Approximate values from a learned model.

## amorphous silicon zirconium oxynitride (Zr/(Si+Zr) = 0.4, N/(N+O) = 0.3)
ML-r2SCAN with HSE06's shift results
remark: a learned potential made the glass; this method failed a lab check
predicted band gap energy by the Tauc method: 4.0 eV

## W(110)–Sr-ended orthorhombic perovskite-structured SrSnO₃(010) interface
ML-r2SCAN+rVV10 results
remark: this method failed a lab check
work of separation: 1.2 J m⁻²

## SrGaSiH in P3m1
ML-r2SCAN+rVV10 results
formation energy from the elements: -0.5 eV atom⁻¹

## amorphous Sr₀.₅₇La₀.₃₇Al₀.₀₆O₁.₂₁
ML-r²SCAN results
remark: a learned potential made the glass
ε_s: 18

## monoclinic XeF₄(100)/cubic CdSe(110) interface
ML-r2SCAN+rVV10 results
remark: this method failed a lab check
work of separation: 0.8 J m⁻²

## BaCl₂·2H₂O in C2/m
ML-r2SCAN+U+rVV10 results
compression modulus: 30 GPa

## RaNi2V2O8 in R-3
ML-r2SCAN+U results
compression modulus: 77 GPa

## Ni(111)/ML MoSe₂ junction
ML-r2SCAN+rVV10 with HSE06 band edges results
remark: this method failed a lab check
n-type barrier height: 0.8 eV